Approximate values from a learned model for materials that may not exist (not first-principles results)

ML-DFT (r2SCAN) run on amorphous Al48Si28Y24 oxide (remark: a learned potential made the glass) finished: ΔE_f = -3.24 eV per atom
ML-r²SCAN+D3 run on Si9Sb21Se70 glass (at.%) (remark: a learned potential made the glass) finished: ΔE_f = -0.18 eV per atom